# A fitted model's guesses

Task: estimate the ML-HSE06 with spin–orbit coupling result for the Cd0.6875Zn0.3125Se–GaAs heterointerface on InP(001) (remark: this method failed a lab check).
Answer: electron barrier from the first layer into the second 0.12 eV

Task: estimate the ML-HSE06 with spin–orbit coupling result for the AlAs–Al0.875Ga0.125P0.5625Sb0.4375 heterointerface on In0.375Ga0.625As(001) (remark: this method failed a lab check).
Answer: electron barrier from the first layer into the second 0.02 eV

Task: estimate the ML-HSE06 with spin–orbit coupling result for the Ga0.25In0.75As–Al0.875Ga0.125As0.3125Sb0.6875 heterointerface on GaAs(001) (remark: this method failed a lab check).
Answer: electron barrier from the first layer into the second 0.60 eV

Task: estimate the ML-HSE06 with spin–orbit coupling result for the Hg0.5Mg0.5S0.5Te0.5–InSb0.5P0.5 heterointerface on InP(110) (remark: this method failed a lab check).
Answer: electron barrier from the first layer into the second 0.10 eV

Q: What does ML-HSE06 with spin–orbit coupling give for the GaAs–Al0.3125In0.6875As heterointerface on InAs(110) (remark: this method failed a lab check)?
A: The electron barrier from the first layer into the second is 0.34 eV.

Q: What does ML-HSE06 with spin–orbit coupling give for the GaAs–Ga0.125In0.875P heterointerface on GaSb(001) (remark: this method failed a lab check)?
A: The electron barrier from the first layer into the second is 0.27 eV.

Q: What does ML-HSE06 with spin–orbit coupling give for the Ga0.0625In0.9375As–In0.5625Al0.1875Ga0.25As heterointerface on InP(001) (remark: this method failed a lab check)?
A: The electron barrier from the first layer into the second is 0.33 eV.

Q: What does ML-HSE06 with spin–orbit coupling give for the Zn0.25Mg0.75S0.5625Se0.4375–Ge0.96875Si0.03125 heterointerface on Si0.75Ge0.25(110) (remark: this method failed a lab check)?
A: The electron barrier from the first layer into the second is -0.25 eV.

Task: estimate the ML-HSE06 with spin–orbit coupling result for GaAs0.1875Sb0.8125/Al0.25Ga0.75As0.5Sb0.5 on GaAs(001) (remark: this method failed a lab check).
Answer: electron barrier from the first layer into the second 0.12 eV

Q: What does ML-HSE06 with spin–orbit coupling give for GaAs0.0625Sb0.9375/Zn0.375Cd0.0625Mg0.5625S0.4375Se0.5625 on InP(001) (remark: this method failed a lab check)?
A: The electron barrier from the first layer into the second is -0.06 eV.

Q: What does ML-HSE06 with spin–orbit coupling give for the Si0.5625Ge0.40625Sn0.03125–Sn0.0625Si0.9375 heterointerface on Si0.125Ge0.875(001) (remark: this method failed a lab check)?
A: The electron barrier from the first layer into the second is -0.29 eV.

Task: estimate the ML-HSE06 with spin–orbit coupling result for MgSe0.1875Te0.8125/Hg0.3125Mg0.6875Se0.3125Te0.6875 on CdTe(001) (remark: this method failed a lab check).
Answer: electron barrier from the first layer into the second -0.95 eV

Q: What does ML-HSE06 with spin–orbit coupling give for the Sn0.125Ge0.875–Ge0.71875Si0.28125 heterointerface on GaAs(001) (remark: this method failed a lab check)?
A: The electron barrier from the first layer into the second is 0.05 eV.

Q: What does ML-HSE06 with spin–orbit coupling give for AlAs0.375Sb0.625/Al0.4375Ga0.5625Sb on InAs0.9375Sb0.0625(001) (remark: this method failed a lab check)?
A: The electron barrier from the first layer into the second is 0.18 eV.

Q: What does ML-HSE06 with spin–orbit coupling give for the GaP0.5625As0.4375–GaAs heterointerface on Al0.4375Ga0.5625As(001) (remark: this method failed a lab check)?
A: The electron barrier from the first layer into the second is -0.25 eV.

Q: What does ML-HSE06 with spin–orbit coupling give for GaAs0.9375P0.0625/GaAs0.875Sb0.125 on In0.8125Al0.1875P(001) (remark: this method failed a lab check)?
A: The electron barrier from the first layer into the second is -0.06 eV.

Task: estimate the ML-HSE06 with spin–orbit coupling result for the GaSb–CdTe0.1875Se0.8125 heterointerface on GaSb(110) (remark: this method failed a lab check).
Answer: electron barrier from the first layer into the second -0.57 eV

Q: What does ML-HSE06 with spin–orbit coupling give for the In0.0625Al0.625Ga0.3125N–AlN heterointerface on GaN(0001) (remark: this method failed a lab check)?
A: The electron barrier from the first layer into the second is 0.88 eV.

Task: estimate the ML-HSE06 with spin–orbit coupling result for the GaP0.0625As0.9375–AlAs0.125P0.6875Sb0.1875 heterointerface on In0.375Al0.625As(001) (remark: this method failed a lab check).
Answer: electron barrier from the first layer into the second 0.03 eV

Task: estimate the ML-HSE06 with spin–orbit coupling result for the InP0.75As0.25–Zn0.875Cd0.125S0.625Te0.375 heterointerface on InP(001) (remark: this method failed a lab check).
Answer: electron barrier from the first layer into the second 0.53 eV

Q: What does ML-HSE06 with spin–orbit coupling give for the Al0.8125In0.1875N–In0.3125Al0.4375Ga0.25N heterointerface on Al0.4375Ga0.5625N(10−10) (remark: this method failed a lab check)?
A: The electron barrier from the first layer into the second is -0.64 eV.

Task: estimate the ML-HSE06 with spin–orbit coupling result for the Ge0.71875Si0.28125–Ge0.4375Si0.5625 heterointerface on Si0.75Ge0.25(110) (remark: this method failed a lab check).
Answer: electron barrier from the first layer into the second -0.07 eV

Task: estimate the ML-HSE06 with spin–orbit coupling result for In0.3125Ga0.6875As/InAs0.5625P0.4375 on AlAs0.375Sb0.625(001) (remark: this method failed a lab check).
Answer: electron barrier from the first layer into the second 0.08 eV

Q: What does ML-HSE06 with spin–orbit coupling give for the Ga0.375In0.625As–In0.1875Al0.6875Ga0.125P heterointerface on GaAs(001) (remark: this method failed a lab check)?
A: The electron barrier from the first layer into the second is 0.42 eV.

Q: What does ML-HSE06 with spin–orbit coupling give for CdTe/Cd0.625Mg0.375Te on CdTe(110) (remark: this method failed a lab check)?
A: The electron barrier from the first layer into the second is 0.31 eV.

Q: What does ML-HSE06 with spin–orbit coupling give for the Ge0.90625Si0.09375–Ge0.21875Si0.78125 heterointerface on GaAs(110) (remark: this method failed a lab check)?
A: The electron barrier from the first layer into the second is -0.32 eV.

Q: What does ML-HSE06 with spin–orbit coupling give for the GaSb0.6875As0.3125–GaSb heterointerface on GaAs(001) (remark: this method failed a lab check)?
A: The electron barrier from the first layer into the second is 0.00 eV.

Q: What does ML-HSE06 with spin–orbit coupling give for the Ga0.875In0.125As–AlP0.0625As0.9375 heterointerface on In0.125Ga0.875As(001) (remark: this method failed a lab check)?
A: The electron barrier from the first layer into the second is 0.29 eV.

Task: estimate the ML-HSE06 with spin–orbit coupling result for AlAs0.625P0.375/Ge on Zn0.625Mg0.375Se(001) (remark: this method failed a lab check).
Answer: electron barrier from the first layer into the second 0.07 eV

Task: estimate the ML-HSE06 with spin–orbit coupling result for the Sn0.03125Ge0.96875–ZnTe0.5625S0.4375 heterointerface on InP(110) (remark: this method failed a lab check).
Answer: electron barrier from the first layer into the second 0.78 eV

Task: estimate the ML-HSE06 with spin–orbit coupling result for the InP0.9375As0.0625–Hg0.375Zn0.625S0.5Te0.5 heterointerface on InP(001) (remark: this method failed a lab check).
Answer: electron barrier from the first layer into the second -0.04 eV

Q: What does ML-HSE06 with spin–orbit coupling give for InAs0.25P0.75/In0.125Al0.75Ga0.125As0.1875Sb0.8125 on In0.4375Al0.5625As(001) (remark: this method failed a lab check)?
A: The electron barrier from the first layer into the second is 0.69 eV.